In place of calculations or measurements, all entries below give a machine-learned model's estimate of what the named method would yield. Some random noise has been added.

If you need the impurity-modified work of separation for Mo(110) deposited over chlorine at 0.58 monolayer coverage on rock salt-type ZrN(110) (remark: this method has passed no lab check, and failed one on pairs that react), ML-r²SCAN+rVV10 gives about 1.0 J/m2.
Here the relaxed work of adhesion for B-terminated CuAl2-type Mo2B(001) coated with W(110), with a sheet density of 8.2e14 hydrogen atoms per cm² at the boundary (remark: this method has passed no lab check, and failed one on pairs that react) is given by ML-r²SCAN+rVV10 as 4.0 J/m2.
Our ML-r²SCAN+rVV10 estimate of the relaxed work of separation (impurity left on the energetically preferred surface) for a layer of Ru(0001) on a substrate of GeO2(0001) (quartz type) with 1.2e15 hydrogen atoms per square centimetre sandwiched between them (remark: this method failed a lab check: a work of adhesion's change between two substrates) is 1.4 J/m2.
Entry for the NiAl(110)/FeB-type TiB(210) interface with carbon at 7.7 atoms per nm² (remark: not checked against measurements): ML-r2SCAN meta-GGA relaxed work of separation = 1.9 J/m2.
At the ML-r²SCAN+rVV10 level, the relaxed adhesion energy (work per area to split the interface, minimized over which surface keeps the impurity) for a layer of Ba(110) on a substrate of CuAl2-type Ta2Si(112) with a sheet density of 1.1e15 zirconium atoms per cm² sandwiched between them (remark: this method has passed no lab check, and failed one on pairs that react) is 1.46 J/m2.
The impurity-modified work of separation obtained with ML-r²SCAN+rVV10 for Ba(110) on rock salt-type TiN(110) with 10.9 hydrogen atoms per square nanometre where the two meet (remark: this method has passed no lab check, and failed one on pairs that react) is 2.1 J/m2.
Here the relaxed separation work for Ca(111) deposited over magnesium at an areal density of 8.3 nm^-2 on Al-terminated 211 MAX-type Ti2AlC(0001) (remark: not checked against measurements) is given by ML-r2SCAN meta-GGA as about 1.1 J/m2.
Evaluating the relaxed work of separation (impurity left on the energetically preferred surface) for the Sr(001)/BaO-terminated cubic perovskite-type BaZrO3(001) interface with boron at a dose of 1.1e15 cm^-2 (remark: not checked against measurements) with ML-r2SCAN meta-GGA gives 0.7 J/m2.
Based on ML-r²SCAN+rVV10, the film-substrate work of separation (including relaxation, with the impurity remaining on the surface where it is more stable) for the TiN(001)/Al-terminated 211 MAX-type Ti2AlC(0001) interface after the addition of oxygen at 0.55 monolayer coverage (remark: this method has passed no lab check, and failed one on pairs that react) is estimated at 0.7 J/m2.
The ML-r2SCAN meta-GGA result for the relaxed work of separation of Ru(0001) bonded to C-terminated ζ-Fe2N-type W2C(110) with 7.5e14 carbon atoms per square centimetre in between (remark: not checked against measurements) is 3.1 J/m2.
The ML-r2SCAN meta-GGA prediction for the interfacial work of separation of Cu3Au(111) in contact with TiO2(110) (rutile type) across an interface containing zirconium at a dose of 9.4e14 cm^-2 (remark: not checked against measurements) is 3.2 J/m2.
The relaxed film-substrate work of separation obtained with ML-r²SCAN+rVV10 for Os(0001) on B-type pentoxide-type Nb2O5(110) with 1.2e15 atoms/cm² of phosphorus between them (remark: this method failed a lab check: a work of adhesion's change between two substrates) is 0.6 J/m2.
In the case of the interface between Ni(111) and rhombohedral trifluoride-type AlF3(11-20) containing 14.4 atoms of sulfur per square nanometre (remark: not checked against measurements), the relaxed adhesion energy (work per area to split the interface, minimized over which surface keeps the impurity) from ML-r2SCAN meta-GGA is 0.1 J/m2.
